Approximate values from a learned model for materials that may not exist (not calculations).

aphthitalite (tripotassium sodium disulfate) by ML-HSE06 hybrid DFT => estimated bandgap energy 7.44 eV
In2Se5 (indium selenide) (space group Cc, no. 9) by ML-HSE06 hybrid DFT => estimated bandgap energy 1.85 eV
LiTlS2 (lithium thallium sulfide) (space group P4_2/mmc, no. 131) by ML-HSE06 hybrid DFT => estimated bandgap energy 1.40 eV
Cs-Pb-Cu compound Cs2Pb2Cu3 (space group C2/c, no. 15) by ML-HSE06 hybrid DFT => estimated bandgap energy 0.00 eV
PbBi2Ta2O9 (lead bismuth tantalum oxide) (space group Cmcm, no. 63) by ML-HSE06 hybrid DFT => estimated bandgap energy 3.32 eV
CaZn7Cd8Te8O8 (space group P1, no. 1) by ML-HSEsol => estimated bandgap energy 1.07 eV
C8H24Cl6S2Re (space group Fm-3m, no. 225) by ML-HSE06 hybrid DFT => estimated bandgap energy 3.19 eV
titanium oxydifluoride (space group P6_3/mmc, no. 194) by ML-HSE06+D3 => estimated bandgap energy 4.47 eV
Rb-Cd-Pb-Sn compound Rb4Cd2PbSn (space group Amm2, no. 38) by ML-DD-RSH-CAM with spin-orbit coupling => estimated bandgap energy 0.66 eV
Fr7CsY8S16 (francium cesium yttrium sulfide) (space group R-3m, no. 166) by ML-HSE06 hybrid DFT => estimated bandgap energy 2.81 eV
BeSiTeO5 (space group C2/c, no. 15) by ML-HSE06 hybrid DFT => estimated bandgap energy 4.38 eV
Ag2CdGeTe2S2 (space group C2, no. 5) by ML-G0W0 with spin-orbit coupling => estimated bandgap energy 1.03 eV
RbZn2AlTe4 (space group Ima2) by ML-HSEsol => estimated bandgap energy 2.38 eV
Y6Mg3O2N2S6F2 (space group P-1, no. 2) by ML-HSE06 hybrid DFT => estimated bandgap energy 3.36 eV
CsTlSiTe3 (space group C2/m, no. 12) by ML-HSE06+D3 => estimated bandgap energy 1.75 eV
PbZn2O4 (space group C2/m) by ML-HSE06 hybrid DFT => estimated bandgap energy 1.65 eV
CsNa3Ta2V2N8 (space group I-4) by ML-HSE06 hybrid DFT => estimated bandgap energy 2.42 eV
Ca2GaPN4 (space group Pmn2_1, no. 31) by ML-HSE06 hybrid DFT => estimated bandgap energy 2.67 eV
NiP2O6 (space group I-42d) by ML-DD-RSH-CAM => estimated bandgap energy 8.57 eV
Sb8Br13Cl13F14 (space group P1, no. 1) by ML-HSE06 hybrid DFT => estimated bandgap energy 2.43 eV
Pb5V3O12Cl (space group P6_3/m, no. 176) by ML-HSE06 hybrid DFT => estimated bandgap energy 4.01 eV
AgGa3As2Se2 (space group P-4m2, no. 115) by ML-DD-RSH-CAM with spin-orbit coupling => estimated bandgap energy 1.15 eV
MnCd3In2Hg8Se15 (space group P1, no. 1) by ML-HSE06 hybrid DFT => estimated bandgap energy 0.59 eV
KBiCdCl6 (potassium bismuth cadmium chloride) (space group P-31c, no. 163) by ML-HSE06 hybrid DFT => estimated bandgap energy 4.98 eV